Surrogate-model predictions

| crystal | space group | case | theory | remark | result |
|---|---|---|---|---|---|
| zincblende silicon carbide | - | S_C-Ge_Si | surrogate HSE06 | - | binding energy (positive if they attract) (Fermi level at mid-gap) -0.09 eV |
| monoclinic HfO2 | P21/c | Si on O's site next to Sr on Hf's site | estimated HSE06 | - | binding energy (positive if they attract) (Fermi level at the host's own trapped hole's level) 0.62 eV |
| alpha-alumina | R-3c | Cᵢ-Cl_O | ML-predicted HSE06 | shallow levels aren't counted | transition level above valence band (+5/+3) 1.72 eV |
| zincblende gallium arsenide | - | Fᵢ-Ga_As | ML-HSE06 | - | binding energy (positive if they attract) (Ga_As(+1) + F_i(-1) → Ga_As–F_i(0)) 0.99 eV |